Formula; Symmetry; Case; Functional; Remark; Result
nickel iron tantalum oxide NiFeTaO5; P21; -; ML-r2SCAN + spin-orbit coupling; -; linear spin-splitting coefficient of the conduction band 0.1162 eV Å
yttrium bismuth sulfide YBiS3; P21/m; at T = 300 K; ML-r2SCAN+rVV10; -; 90% quantile of the κL-weighted phonon frequency distribution 109 1/cm
potassium calcium chloride K4CaCl6; R-3c; (01-12) face; ML-r2SCAN+rVV10; -; mean in-plane tensile surface stress 0.09 N/m
intermetallic TaCoHf2; P4/mmm; -; ML-DFT (r2SCAN); -; crystal binding energy relative to isolated atoms 6.55 eV atom⁻¹
Mn(BF4)2; C2/c; at 300 K; ML-r2SCAN+U; -; isochoric heat capacity Cv 2.36 MJ/(m³ K)
KHoFe2O5; Pmma; -; ML-r2SCAN+U; 4f moments left out; fractional change in magnetic moment per fractional change in volume 0.10
scandium trialuminide (111)/SrVO3(110) stack; -; -; ML-r2SCAN+rVV10; this method failed a lab check; wetting angle θ 87 deg
TaNbO2I4; P1; at T = 300 K; ML-DFT (r2SCAN); -; percentage contribution of tunneling to thermal conductivity 1.1